Machine-learning estimates, not calculations

[ML-predicted r2SCAN+rVV10] KYS2(10-14)/BeO(10-10): interfacial work of separation = 1.06 J/m2
[ML-predicted r2SCAN+rVV10] MgF2(100)/OsAl2(101): interfacial work of separation = 1.21 J/m2